# Machine-learning estimates for possibly hypothetical materials

IIr3O8 in Pmma by ML-r2SCAN meta-GGA => direction-averaged coefficient of linear thermal expansion (CLTE) at room temperature 5.5 ppm/K
ScAlP2 in Pmc21 by ML-r2SCAN meta-GGA => direction-averaged coefficient of linear thermal expansion (CLTE) at room temperature 4.4 ppm/K
Ca2SiO4 in P21/c by ML-r2SCAN meta-GGA => direction-averaged coefficient of linear thermal expansion (CLTE) at room temperature 11.4 ppm/K
Mg2Ni2Sn in P4/mbm by ML-r2SCAN meta-GGA => direction-averaged coefficient of linear thermal expansion (CLTE) at room temperature 16.7 ppm/K
CsNdTi11Bi6 in Ibca by ML-r²SCAN+rVV10 => direction-averaged coefficient of linear thermal expansion (CLTE) at room temperature 12.3 ppm/K
Cd2TeS in Pmc21 by ML-r2SCAN meta-GGA => direction-averaged coefficient of linear thermal expansion (CLTE) at room temperature 4.9 ppm/K
Mg24Zr3PdO31Se in P4mm by ML-r²SCAN, quasi-harmonic to first order => r2SCAN-calculated average linear thermal expansivity at room temperature 9.8 ppm/K
KN4 in Immm by ML-r²SCAN+rVV10, quasi-harmonic to first order => r2SCAN-calculated average linear thermal expansivity at room temperature 38.2 ppm/K
LaPd5 in P6/mmm by ML-r2SCAN meta-GGA => direction-averaged coefficient of linear thermal expansion (CLTE) at room temperature 11.8 ppm/K
NdYGaAlO6 in P-1 by ML-r2SCAN meta-GGA => direction-averaged coefficient of linear thermal expansion (CLTE) at room temperature 7.7 ppm/K
Cs2B3ON3 in P63mc by ML-r²SCAN, quasi-harmonic to first order => r2SCAN-calculated average linear thermal expansivity at room temperature 12.4 ppm/K
Ba8WO4(SeO4)7 in P1 by ML-r²SCAN, quasi-harmonic to first order => r2SCAN-calculated average linear thermal expansivity at room temperature 17.3 ppm/K
Hf3Ti3Al2C4 in R3 by ML-r2SCAN meta-GGA => direction-averaged coefficient of linear thermal expansion (CLTE) at room temperature 6.5 ppm/K
Th4Ge5Te8 in P3112 by ML-r²SCAN+rVV10 => direction-averaged coefficient of linear thermal expansion (CLTE) at room temperature 12.0 ppm/K
HfAs in P63/mmc by ML-r2SCAN meta-GGA => direction-averaged coefficient of linear thermal expansion (CLTE) at room temperature 8.5 ppm/K
Rh3SnB in P4/mbm by ML-r²SCAN, quasi-harmonic to first order => r2SCAN-calculated average linear thermal expansivity at room temperature 9.5 ppm/K
ZrMnGe in P-62m by ML-r²SCAN, quasi-harmonic to first order => r2SCAN-calculated average linear thermal expansivity at room temperature 10.3 ppm/K
Ta2Nb2SO in P4mm by ML-r²SCAN+rVV10 => direction-averaged coefficient of linear thermal expansion (CLTE) at room temperature 7.4 ppm/K
TiZn2 in Fddd by ML-r2SCAN meta-GGA => direction-averaged coefficient of linear thermal expansion (CLTE) at room temperature 13.7 ppm/K
ZrSnSb in P4/nmm by ML-r2SCAN meta-GGA => direction-averaged coefficient of linear thermal expansion (CLTE) at room temperature 11.0 ppm/K
Pa5Al6Ga4Se5 in Cmcm by ML-r²SCAN, quasi-harmonic to first order => r2SCAN-calculated average linear thermal expansivity at room temperature 11.9 ppm/K
Tl2ZrN3 in I4/mmm by ML-r²SCAN, quasi-harmonic to first order => r2SCAN-calculated average linear thermal expansivity at room temperature 12.8 ppm/K
ScAsO4 in I41/amd by ML-r²SCAN, quasi-harmonic to first order => r2SCAN-calculated average linear thermal expansivity at room temperature 4.9 ppm/K
Na4Ce3MnS8 in R-3m by ML-r2SCAN meta-GGA => direction-averaged coefficient of linear thermal expansion (CLTE) at room temperature 19.4 ppm/K